Approximate values from a learned model for materials that may not exist

Task: estimate the ML-r2SCAN with HSE06 band edges result for ZnO (0001) with a Sm overlayer (remark: this method failed a lab check; 4f levels left out).
Answer: Ec − EF at the interface 0.01 eV